Machine-learning estimates, not calculations

1. I4/mmm KAgO(110) on I41/a BaMoO4(101): ML-r²SCAN+rVV10 work of separation W_sep 0.72 J m-2
2. rhombohedral CaCN2(01-12)/orthorhombic Sc2Se3(001) junction: ML-r²SCAN+rVV10 work of separation W_sep 1.03 J m-2
3. I4/m Nb5Te4(110) on Fm-3m CoSi2(110): ML-r²SCAN+rVV10 work of separation W_sep 1.58 J m-2
4. Ni(001)/IrO2(100) (rutile type) interface: ML-r²SCAN+rVV10 (remark: this method has passed no lab check, and failed one on pairs that react) work of separation W_sep 3.46 J m-2
5. I4/mmm In(001) on P-3m1 Nd2O2Se(01-11): ML-r²SCAN+rVV10 (remark: this method failed a lab check: work of separation) work of separation W_sep 0.53 J m-2
6. hexagonal Ti2GaC(0001)/cubic SrO(100) junction: ML-r²SCAN+rVV10 (remark: this method failed a lab check: work of separation) work of separation W_sep 0.89 J m-2
7. P-6m2 TaN(10-11) on Pm-3m TlCl(100): ML-r²SCAN+rVV10 (remark: this method failed a lab check: work of separation) work of separation W_sep 1.27 J m-2
8. CrB-type TaB(111)/trigonal MgO2H2(0001) junction: ML-r²SCAN+rVV10 (remark: this method failed a lab check: work of separation) work of separation W_sep 0.67 J m-2